Output of a DFT surrogate for known or invented materials:

ML-r2SCAN+D3 gives amorphous Ge–As–Te–Se (19 at.% Ge, 26 at.% As, 24 at.% Te and 31 at.% Se) (remark: a learned potential made the glass) a predicted bandgap without tail states of 1.29 eV. ML-r2SCAN+rVV10 gives the W(110)/CaMoO₄(112) interface (remark: this method failed a lab check) an ideal work of separation (W_sep) of 1.49 J m⁻². ML-r2SCAN+U predicts that HfInNiO₅ (#15) has a predicted band-gap energy of 0.86 eV. ML-r2SCAN+rVV10 gives amorphous Mo–In–Te (15 at.% Mo, 3 at.% In and 82 at.% Te) (remark: a learned potential made the glass) a density of 5.72 g/cm^3.